Estimated by a model fitted to DFT

Within ML-predicted r²SCAN+rVV10, I4/mcm CuAl2(110) on P4/mmm PdHg(110) is found to have a W_sep of 2.49 J m⁻². Zr₅Ge₃ (101̄0) [P6₃/mcm] deposited on Rh (100) [Fm3̄m] was studied in ML-predicted r²SCAN+rVV10, where its W_sep equals 5.13 J m⁻². Within ML-predicted r²SCAN+rVV10, I4/m Hf5Te4(110) on R-3m As(0001) is found to have a W_sep of 0.66 J m⁻². Within ML-predicted r²SCAN+rVV10, W (100) [Im3̄m] deposited on CuI (101̄0) [P6₃mc] (remark: this method failed a lab check: work of separation) is found to have a W_sep of 2.29 J m⁻². Within ML-predicted r²SCAN+rVV10, LaZn₅ (0001) [P6/mmm] deposited on ScPd₃ (111) [Pm3̄m] is found to have a W_sep of 3.38 J m⁻². Within ML-predicted r²SCAN+rVV10, Fm-3m TiN(100) on Fm-3m PbS(111) (remark: this method failed a lab check: work of separation) is found to have a W_sep of 0.47 J m⁻². Within ML-predicted r²SCAN+rVV10, KO (010) [Cmce] deposited on GaN (110) [F4̄3m] is found to have a W_sep of 0.79 J m⁻². Within ML-predicted r²SCAN+rVV10, NbN (101̄2) [P6̄m2] deposited on Y₃Ge₅ (001) [Fdd2] is found to have a W_sep of 3.25 J m⁻². Co₂Si (001) [Pnma] deposited on FePt (100) [P4/mmm] was studied in ML-predicted r²SCAN+rVV10, where its W_sep equals 5.21 J m⁻². Within ML-predicted r²SCAN+rVV10, I4/mcm Co2B(110) on P21/m Pt6Si5(001) is found to have a W_sep of 4.73 J m⁻². LaMg (110) [Pm3̄m] deposited on Cs₂HgO₂ (110) [I4/mmm] was studied in ML-predicted r²SCAN+rVV10 (remark: this method failed a lab check: work of separation), where its W_sep equals 2.43 J m⁻². HfN (100) [Fm3̄m] deposited on Ta₂B (001) [I4/mcm] was studied in ML-predicted r²SCAN+rVV10, where its W_sep equals 2.93 J m⁻². Within ML-predicted r²SCAN+rVV10, NbP (101) [I4₁md] deposited on Sn (110) [I4₁/amd] is found to have a W_sep of 1.95 J m⁻². Within ML-predicted r²SCAN+rVV10, NiSb (0001) [P6₃/mmc] deposited on LaTe (100) [Fm3̄m] is found to have a W_sep of 2.13 J m⁻². V₅Si₃ (100) [I4/mcm] deposited on Nb₂AlC (101̄0) [P6₃/mmc] was studied in ML-predicted r²SCAN+rVV10, where its W_sep equals 3.14 J m⁻². Within ML-predicted r²SCAN+rVV10, P63/mmc Cd(0001) on P-3c1 Mg4Ta2O9(0001) (remark: this method failed a lab check: work of separation) is found to have a W_sep of 0.57 J m⁻².